Estimates for ideal, clean interfaces

Au(111) (Fm-3m) deposited on Li(110) (Im-3m) / ML-estimated r2SCAN+rVV10 / work of separation 2.38 J/m²